* Ti4Mo12Ru21 (P-62m), (0001) surface: ML-r2SCAN WF 4.49 eV
* tetragonal InAgS₂ (112) surface (I-4m2, tetragonal): ML-r2SCAN ionization potential 5.84 eV